Surrogate-model predictions

Ar hopping between interstitial positions in zinc oxide in P63mc (wurtzite, neutral) was studied in surrogate r²SCAN, where its migration barrier equals 0.84 eV.

Within ML-HSE, Al hopping between interstitial positions in lithium tantalate in R3c (rhombohedral, +1 charge state) is found to have a migration barrier of 1.52 eV.

Migration of the Fe_Ge–V_Ge pair in germanium dioxide in P42/mnm (rutile, -5 charge state) was studied in ML-predicted r²SCAN, where its migration barrier equals 2.5 eV.

Within ML-estimated HSE, Zn hopping between interstitial positions in carbon in Fd-3m (diamond-cubic, +1 charge state) is found to have a migration barrier of 0.91 eV.

Cd hopping between interstitial positions in strontium titanate in I4/mcm (tetragonal, +2 charge state) was studied in ML-estimated HSE, where its migration barrier equals 0.94 eV.

Within ML-r²SCAN, Zr migration by the interstitial mechanism in GaP in F-43m (zinc-blende, charge +2) is found to have a migration barrier of 1.71 eV.

Pt hopping between interstitial positions in beryllium oxide in P63mc (wurtzite, +1 charge state) was studied in surrogate r²SCAN, where its migration barrier equals 1.04 eV.

W hopping between interstitial positions in cuprous oxide in Pn-3m (cuprite, neutral) was studied in ML-predicted r²SCAN, where its migration barrier equals 0.98 eV.

Within ML-r²SCAN, Fe hopping between interstitial positions in lanthanum aluminate in R-3c (rhombohedral, +2 charge state) is found to have a migration barrier of 2.13 eV.

Within ML-predicted HSE, Mo hopping between interstitial positions in titanium dioxide in P42/mnm (rutile, +3 charge state) is found to have a migration barrier of 1.82 eV.

Co hopping between interstitial positions in zinc selenide in F-43m (zinc-blende, +1 charge state) was studied in surrogate r²SCAN, where its migration barrier equals 0.44 eV.

Ta migration by the interstitial mechanism in Al2O3 in C2/m (θ-phase, charge 0) was studied in estimated r²SCAN, where its migration barrier equals 0.83 eV.

Within ML-estimated r²SCAN, Y migration by the vacancy mechanism in ZnS in F-43m (zinc-blende, on Zn's site, paired with a vacancy of Zn, charge -1) is found to have a migration barrier of 1.67 eV.

Migration of the Br_Ni–V_Ni pair in nickel monosilicide in Pnma (orthorhombic) was studied in ML-r²SCAN, where its migration barrier equals 2.37 eV.

N hopping between interstitial positions in YAG in Ia-3d (garnet, +1 charge state) was studied in ML-predicted HSE, where its migration barrier equals 1.89 eV.

Ge hopping between interstitial positions in gallium oxide in C2/m (β-phase, neutral) was studied in ML-estimated HSE, where its migration barrier equals 0.57 eV.

Within ML-estimated HSE, Si migration by the vacancy mechanism in GaSb in F-43m (zinc-blende, on Ga's site, paired with a vacancy of Ga, charge -2) is found to have a migration barrier of 1.97 eV.

Migration of the Ru_Si–V_Si pair in silicon in Fd-3m (diamond-cubic, neutral) was studied in estimated r²SCAN, where its migration barrier equals 1.8 eV.

Within ML-estimated r²SCAN, migration of the Fe_Ga–V_Ga pair in gallium nitride in P63mc (wurtzite, +2 charge state) is found to have a migration barrier of 2.73 eV.

Ge hopping between interstitial positions in indium phosphide in F-43m (zinc-blende, neutral) was studied in ML-r²SCAN, where its migration barrier equals 0.83 eV.

Within estimated r²SCAN, Zr hopping between interstitial positions in scandium oxide in Ia-3 (bixbyite, +2 charge state) is found to have a migration barrier of 1.99 eV.

Si hopping between interstitial positions in zinc telluride in F-43m (zinc-blende, +2 charge state) was studied in ML-predicted r²SCAN, where its migration barrier equals 0.71 eV.

Within ML-estimated r²SCAN, Br hopping between interstitial positions in tin monoxide in P4/nmm (tetragonal, +1 charge state) is found to have a migration barrier of 0.8 eV.

Migration of the N_Pt–V_Pt pair in platinum in Fm-3m (fcc) was studied in estimated r²SCAN, where its migration barrier equals 0.82 eV.